# Output of a DFT surrogate for possibly hypothetical materials

We ran ML-r2SCAN+rVV10 with HSE06 band edges on Mg vacancy in Mg4TeSeS2 [I-42m] (in the growth that favours it most) (remark: further charges may be stable) and found that its formation energy ΔEf with the Fermi level at the center of the bandgap is 2.2 eV. When Y6ZnFe2H12S7 [P-1] is calculated with ML-r²SCAN, the ion-clamped dielectric constant (r²SCAN) is 7.9. When a phosphorus vacancy defect (v_{P}) in Be2Sn2N3P [Pm, no. 6] (in the growth that favours it most) is calculated with ML-r2SCAN with HSE06 band edges (remark: further charges may be stable), the formation energy ΔEf with the Fermi level at the center of the bandgap is 1.5 eV. We ran ML-GGA-PBEsol on Sc6TiSe4 [Cm, no. 8] and found that its G-modulus is 42 GPa. When single-layer Bi2Te3 on a Pt(110) electrode is calculated with ML-r2SCAN+rVV10, the rigid work of separation is 2.7 J m-2. When La2In3Cu9Sn8Bi6 [C2, no. 5] is calculated with ML-r2SCAN+rVV10, the plasma energy is 2.5 eV. We ran ML-r2SCAN+rVV10 on the Pm-3m ScPd3(110)/Imm2 SrSi6N8(010) interface, lattice match 3 (remark: this method failed a lab check) and found that its ideal work of separation is 2.5 J m-2. We ran ML-r²SCAN on BaSe [P42/mmc] and found that its ion-clamped dielectric constant (r²SCAN) is 5.3.